Machine-learning estimates, not calculations

ML-estimated DFT-HSE06 run on quartz (silicon(IV) oxide) in P3221, No. 154, Be(Si)–Se(O) complex finished: pairing energy for (Be(Si)–Se(O))⁻ from Be(Si)⁻ + Se(O)⁰ (positive means attraction) = 2.53 eV
estimated DFT-HSE06 run on aluminium arsenide (AlAs), Te(As)–Cl(i) complex finished: pairing energy for (Te(As)–Cl(i))²⁺ from Te(As)⁺ + Cl(i)⁺ (positive means attraction) = -0.33 eV